# A fitted model's guesses

Ti10Mn3Be10V2Co25 [R-3m]; ML-r²SCAN; elastic modulus 293 GPa
Eu6TiNb2O16 [R-3]; ML-r²SCAN; elastic modulus 185 GPa
Mg3Ta4O12F2 [P3]; ML-r²SCAN; elastic modulus 209 GPa
Li2FeIr [F-43m]; ML-r²SCAN; elastic modulus 115 GPa
Ga3Fe33AgGe6Mo [R-3m]; ML-r²SCAN; elastic modulus 142 GPa
KTaSb2O6 [P-3m1]; ML-r²SCAN; elastic modulus 43 GPa
Bi2Si [P-3m1]; ML-r²SCAN; elastic modulus 42 GPa
CsY2Nb3B2O14 [Cmc21]; ML-r²SCAN; elastic modulus 119 GPa